Surrogate-model predictions

Crystal & Symmetry & System & Theory & Result \\
\hline
MgO & Fm-3m & Sn substituting Mg and migrating via a Mg vacancy, q = -2, rock-salt & estimated r2SCAN & energy barrier for diffusion (excluding formation) 2.48 eV \\
alpha-Al2O3 & R-3c & Zn on Al's site next to interstitial O & ML-predicted HSE06 & energy gain upon Zn_Al(-1) + O_i(+1) → Zn_Al–O_i(0) 0.95 eV \\